cadmium(0001) contact on cesium azide (110); ML-r2SCAN+rVV10 with HSE06 band edges (remark: this method failed a lab check); electron barrier 3.2 eV
a-TeO2-ZnO-ZrO2 (45 mol% ZnO and 3 mol% ZrO2, balance TeO2); ML-r2SCAN+rVV10 (remark: a learned potential made the glass); Young's modulus 54 GPa